Approximate values from a learned model for known or invented materials (not simulated directly)

| Formula | Symmetry | Functional | Imaginary dielectric function ε_2 (interband only) at 1.25 eV |
|---|---|---|---|
| SrHo₃Al₁₂Pd₃ | Pbca | ML-r2SCAN | 28.5 |
| Sc₂Mg₃Ru | P4/mmm | ML-r2SCAN | 35.4 |
| Cu₂RuCl₆ | R-3 | ML-r2SCAN+rVV10 | 2.50 |
| TiFeNiAl | F-43m | ML-r2SCAN | 23.5 |
| YCuGa2Al | I-4m2 | ML-r2SCAN | 28.7 |
| Zr₆NbFe₃Ni₉ | Amm2 | ML-r2SCAN | 40.4 |
| Ti₂Rh₉Ni | P4/mmm | ML-r2SCAN | 63 |
| Y4RuRh3C8 | P4/mmm | ML-r2SCAN | 17.7 |
| Ti₄In₃ | P6₃/m | ML-r2SCAN | 30.7 |
| Ag₇Sc₂ | P-62m | ML-r2SCAN | 25.8 |
| La2In6Co | Im-3m | ML-r2SCAN | 37.0 |
| ThB2C | R-3m | ML-r2SCAN | 17.0 |
| YSc₄In₁₅ | P4/mmm | ML-r2SCAN | 38.2 |
| Sr₃Au₄Zn₇ | C2/m | ML-r2SCAN | 32.2 |
| Ca3Ir4Ge2 | C2/m | ML-r2SCAN | 20.9 |
| Zr₂BeNbSn₂B₃ | P-4m2 | ML-r2SCAN | 22.5 |
| Fe₄SbSi₃ | Pm | ML-r2SCAN | 21.9 |
| LaMg₂Pt₉ | Immm | ML-r2SCAN | 38.2 |
| Ti₃InC₂ MAX phase | - | ML-r2SCAN | 21.0 |
| Sr₃Zr₇Ga₂Si₄B₃ | P2/m | ML-r2SCAN | 19.3 |
| SrPtSb | Pnma | ML-r2SCAN+rVV10 | 12.0 |
| CeRu₂Ge₂ | I4/mmm | ML-r2SCAN | 19.7 |
| LaMg | Pm-3m | ML-r2SCAN | 35.3 |
| Cu6TiSnS8 | F-43m | ML-r2SCAN | 1.51 |
| Al4In8Sn3Bi3 | Pmn21 | ML-r2SCAN | 62 |
| Ce₃Ta₄Al₄Si₄C₂ | Immm | ML-r2SCAN | 25.6 |
| ordered HfGa₀.₅Al₂.₅ | Pbam | ML-r2SCAN | 17.8 |
| Sb3Pd2Ge3 | P-62m | ML-r2SCAN | 44.7 |
| Y4SnAuSe2 | P2/m | ML-r2SCAN+rVV10 | 15.4 |
| ZrPd₂Pt₅ | I4/mmm | ML-r2SCAN | 50.0 |
| MnGeSb | Fmmm | ML-r2SCAN | 43.8 |
| NiPt12Ga3 | P-31m | ML-r2SCAN | 39.5 |